Pm-3m TlCl(100) on P-4m2 AlInAs2(100) [zincblende (110)] was studied in ML-r²SCAN+rVV10 with HSE06 band edges, where its E_v(film) - E_v(substrate) equals -0.93 eV. Within ML-r²SCAN+rVV10 with HSE06 band edges, the Fm3̄m RbCl(100)/Pa3̄ PtP₂(100) interface, lattice match 4 is found to have an E_v(film) - E_v(substrate) of -1.67 eV. P-3m1 SnS2(0001) on P4mm BaTiO3(110) was studied in ML-r²SCAN+rVV10 with HSE06 band edges, where its E_v(film) - E_v(substrate) equals -0.40 eV. Within ML-r²SCAN+rVV10 with HSE06 band edges, P-4m2 Ga2AsP(100) [zincblende (110)] on F-43m SiC(110) is found to have an E_v(film) - E_v(substrate) of 1.08 eV. Within ML-r²SCAN+rVV10 with HSE06 band edges, the P3̄c1 Mg₄Ta₂O₉(0001)/P4₂/mnm MgF₂(100) interface is found to have an E_v(film) - E_v(substrate) of 4.48 eV. the P6₃mc InN(112̄0)/F4̄3m SiC(110) interface was studied in ML-r²SCAN+rVV10 with HSE06 band edges, where its E_v(film) - E_v(substrate) equals -0.09 eV. Within ML-r²SCAN+rVV10 with HSE06 band edges, the P6₃mc AlN(112̄0)/P3̄m1 Sm₂O₂S(011̄1) interface (remark: 4f levels left out) is found to have an E_v(film) - E_v(substrate) of -0.18 eV. Within ML-r²SCAN+rVV10 with HSE06 band edges, the Fm3̄m BaO(100)/F4̄3m SiC(111)B interface is found to have an E_v(film) - E_v(substrate) of -1.22 eV. Pa-3 MgTe2(100) on I4/mmm Ba2ZrO4(001) was studied in ML-r²SCAN+rVV10 with HSE06 band edges, where its E_v(film) - E_v(substrate) equals 0.55 eV. Within ML-r²SCAN+rVV10 with HSE06 band edges, the P3̄m1 La₂O₃(011̄1)/P4₂/mnm TiO₂(110) interface is found to have an E_v(film) - E_v(substrate) of 0.46 eV. Within ML-r²SCAN+rVV10 with HSE06 band edges, the P4/nmm SrTiN₂(001)/P4̄m2 InGaP₂(112) [zincblende (110)] interface is found to have an E_v(film) - E_v(substrate) of 0.29 eV. Within ML-r²SCAN+rVV10 with HSE06 band edges, P63/mmc MgMoN2(0001) on F-43m GaN(110) is found to have an E_v(film) - E_v(substrate) of 2.76 eV.